Estimates, from a fitted model

For each compound: ML-estimated incompressibility [GPa]; ML-estimated room-temperature thermal conductivity [W m⁻¹ K⁻¹]
rhodium gallium oxide RhGaO$_{3}$: 230 10
Er$_{3}$Al$_{3}$SiO$_{11}$: 190 2.9
ScRuSbO6: 180 9
Mg(BrO$_{3}$)$_{2}$: 21 2.2
Li2CdSi: 45 2.5
Ca-Pt compound CaPt$_{6}$ (space group Pm$\bar{3}$m, no. 221): 200 35
samarium bismuth platinum oxide Sm$_{1.98}$Bi$_{0.02}$Pt$_{2}$O$_{7}$: 210 5.1
lithium sodium cobalt oxide Li$_{0.1152}$Na$_{0.0048}$CoO$_{2}$: 90 7.6